{"formula": "Na₂Cd₃Te₄", "sg": "#6", "xc": "ML-DFT (r2SCAN)", "ε_elec from r2SCAN": 6.3}
{"formula": "LiTb₄Rh(021) surface", "sg": "#36", "xc": "ML-DFT (r2SCAN)", "surface energy γ [J m⁻²]": 0.9}
{"formula": "GeSe", "sg": "#216", "case": "Seᵢ migration, path: the easiest", "xc": "ML-r²SCAN+rVV10 on a learned potential's paths", "migration barrier Em [eV]": 0.3}
{"formula": "Ba₃MgGaAg₄(102) surface", "sg": "#139", "xc": "ML-RPBE", "E_ads of CO (RPBE) [eV]": -0.7}